amorphous SiO2/HfO2 gate stack with 3.6×10¹⁴ cations/cm² in its 50% B–50% La oxide dipole layer by ML-r2SCAN (remark: a learned potential made the glass; this method failed a lab check; the HfO2 is largely crystalline) -> ΔVth -0.466 V